Output of a DFT surrogate for real and hypothetical materials.

When cubic ZrIr3(110)/orthorhombic praseodymium scandate (100) is calculated with ML-r²SCAN+rVV10 with HSE06 band edges (remark: this method failed a lab check; 4f levels left out), the electron barrier is 2.6 eV.
When a silicon substitutional on vanadium (Si(V)) in divanadium pentoxide (space group Pmmn, no. 59) is calculated with ML-r²SCAN+rVV10 with HSE06 band edges (remark: further charges may be stable), the transition level above valence band (+1/0) is 1.6 eV.
When dilute-limit Hf incorporation in copper is calculated with ML-r²SCAN, the heat of solution from its element is 0.6 eV.
We ran ML-r²SCAN on sodium dititanate (space group Ima2, no. 46) and found that its electronic permittivity is 4.3.
When Be1 Se1 Te1 Zn1 (space group F222, no. 22) is calculated with ML-r²SCAN (remark: without LO-TO splitting), the highest zone-center phonon frequency is 486 cm⁻¹.
We ran ML-r²SCAN+rVV10 with HSE06 band edges on tetragonal lanthanum oxyfluoride (100) on cubic strontium titanate (110), lattice match 3 and found that its valence offset (film less substrate) is 0.2 eV.
We ran ML-r²SCAN on Cu1 La8 Sn2 (space group C2/m, no. 12) and found that its predicted band gap is 0.0 eV.
We ran ML-r²SCAN+rVV10 with HSE06 band edges on monolayer gallium(II) sulfide supported on zirconium(0001) (remark: this method failed a lab check) and found that its electron barrier is 1.7 eV.